Surrogate-model predictions

- Fm-3m YP(100) on P42/mmc PtS(112): ML-predicted r2SCAN+rVV10 (remark: this method failed a lab check: work of separation) work per unit area to separate the interface into two free surfaces 1.7 J m⁻²
- orthorhombic FeAl3Si2 (001)/loellingite FeAs2 (101) stack: ML-predicted r2SCAN+rVV10 (remark: this method failed a lab check: work of separation) work per unit area to separate the interface into two free surfaces 2.8 J m⁻²
- Fm-3m LaSb(100) on Fm-3m TaN(100): ML-predicted r2SCAN+rVV10 work per unit area to separate the interface into two free surfaces 1.3 J m⁻²
- tetragonal WB (001)/NaTl-type LiGa (111) stack: ML-predicted r2SCAN+rVV10 work per unit area to separate the interface into two free surfaces 1.7 J m⁻²
- P63/mmc Ti2GaN(0001) on Pm-3m LaPd3(100): ML-predicted r2SCAN+rVV10 work per unit area to separate the interface into two free surfaces 4.7 J m⁻²
- hexagonal Hf (10-10)/tetragonal Pt3Ge (101) stack: ML-predicted r2SCAN+rVV10 work per unit area to separate the interface into two free surfaces 5 J m⁻²
- Pb (111) on TiSi (001) (FeB type): ML-predicted r2SCAN+rVV10 (remark: this method has passed no lab check, and failed one on pairs that react) reversible work per unit area to separate the interface into two free surfaces 1.4 J m⁻²
- Pd (111) on B-terminated MgB2 (0001) (aluminium diboride type): ML-predicted r2SCAN+rVV10 (remark: this method has passed no lab check, and failed one on pairs that react) reversible work per unit area to separate the interface into two free surfaces 4.4 J m⁻²
- Na (110) on MoB (112) (α-MoB type): ML-predicted r2SCAN+rVV10 (remark: this method has passed no lab check, and failed one on pairs that react) reversible work per unit area to separate the interface into two free surfaces 1.5 J m⁻²
- cubic YH2 (111)/trigonal BaMg2P2 (0001) stack: ML-predicted r2SCAN+rVV10 (remark: this method failed a lab check: work of separation) work per unit area to separate the interface into two free surfaces 0.9 J m⁻²
- hexagonal Na3P (0001)/hexagonal MoSe2 (0001) stack: ML-predicted r2SCAN+rVV10 work per unit area to separate the interface into two free surfaces 0.4 J m⁻²
- Pnma Co2Si(101) on R-3m KNdTe2(10-14): ML-predicted r2SCAN+rVV10 (remark: this method failed a lab check: work of separation) work per unit area to separate the interface into two free surfaces 1.5 J m⁻²
- cubic NiAl (111)/tetragonal WSi2 (110) stack: ML-predicted r2SCAN+rVV10 work per unit area to separate the interface into two free surfaces 4.1 J m⁻²
- tetragonal MoSi2 (001)/rhombohedral Bi2Te2Se (0001) stack: ML-predicted r2SCAN+rVV10 (remark: this method failed a lab check: work of separation) work per unit area to separate the interface into two free surfaces 0.5 J m⁻²
- La (111) on Li3PO4 (010) (lithiophosphate type): ML-predicted r2SCAN+rVV10 (remark: this method failed a lab check: a work of adhesion's change between two substrates) reversible work per unit area to separate the interface into two free surfaces 0.8 J m⁻²
- TiN (001) on PdSi (111) (MnP type): ML-predicted r2SCAN+rVV10 (remark: this method has passed no lab check, and failed one on pairs that react) reversible work per unit area to separate the interface into two free surfaces 1.6 J m⁻²